Estimated by a model fitted to DFT

ML-estimated r2SCAN+rVV10 predicts that P63/mmc Hf2S(10-12) on I4/m Ti4O5(001) has an interfacial work of separation of 2.6 J/m^2.
ML-estimated r2SCAN+rVV10 predicts that hexagonal Pm(0001) deposited on orthorhombic FeAl$_6$(001) has an interfacial work of separation of 2.85 J/m^2.
ML-estimated r2SCAN+rVV10 predicts that S-terminated Ti$_2$SC(0001) covered by CuAu(101) (remark: this method has passed no lab check, and failed one on pairs that react) has an interfacial work of separation of 1.46 J/m^2.
ML-estimated r2SCAN+rVV10 gives hexagonal Cd(10$\bar{1}$0) deposited on orthorhombic InGaN$_2$(100) [wurtzite (11-20)] (remark: this method failed a lab check: work of separation) an interfacial work of separation of 1.61 J/m^2.